{"compound": "magnesium germanium nitride", "space_group": "I-42d", "system": "Li substituting for Mg", "method": "ML-HSE06 hybrid DFT", "remark": "further charges may be stable", "trap level Et − Ev (−/0) [eV]": 0.8}
{"compound": "AlAs0.125Sb0.875/InP on InP(001)", "method": "ML-HSE06 with spin–orbit coupling", "remark": "this method failed a lab check", "valence band offset ΔEv (positive if lower in InP) [eV]": 0.8}
{"compound": "CaLaTi2O6", "space_group": "Pc", "method": "ML-r2SCAN+U", "average electron effective mass [mₑ]": 1.4}
{"compound": "MgSi7P10", "space_group": "P1", "system": "missing P atom", "method": "ML-r2SCAN with HSE06 band edges", "remark": "further charges may be stable", "trap level Et − Ev (−/0) [eV]": 1.1}
{"compound": "Hf4P3", "space_group": "R-3m", "method": "ML-r2SCAN+rVV10", "formation energy per atom [eV/atom]": -1.3}
{"compound": "K3SiPo3", "space_group": "C2/c", "method": "ML-HSE06 hybrid DFT", "predicted VBM–CBM gap [eV]": 1.9}
{"compound": "Cd2Y2O5", "space_group": "P212121", "system": "at 300 K", "method": "ML-r2SCAN meta-GGA", "kL (no isotope scattering) [W/mK]": 3.2}
{"compound": "rhombohedral KLaO2(10-14)/cubic CuCl(110) stack", "method": "ML-r2SCAN+rVV10 with HSE06 band edges", "valence band offset ΔEv (positive if lower in CuCl) [eV]": -0.8}